Estimates, from a fitted model

ML-estimated forbidden gap [electron volts]:
La0.9Pr0.1Zn3P3 = 0.41
Cd3C3Cl2 = 3.2
La1.63Ca1.37Te4 = 1.6
RbTaAg2S0.08Se3.92 = 2.0
Al1.5Fe0.5O3 = 2.9
Lu0.5Pr0.5PO4 = 7.8
K2Hg2Te3 = 1.6
AgGeBSe4 = 2.0